Machine-learning estimates, not calculations

polar orthorhombic HfO2, P on the O site paired with Ti replacing a Hf atom | surrogate HSE06 | energy released by the reaction P_O(-1) + Ti_Hf(-1) → P_O–Ti_Hf(-2) 0.2 eV
4H-SiC, Sc_Si-Te_C pair | surrogate HSE06 | binding energy with the Fermi level at the conduction band's bottom 0.49 eV